Estimated by a model fitted to DFT

Crystal & Functional & Remark & Work of separation per unit area [J/m²] \\
\hline
AuSn$_4$(010) on a KCl(110) substrate & ML-predicted r²SCAN+rVV10 & this method failed a lab check: work of separation & 0.28 \\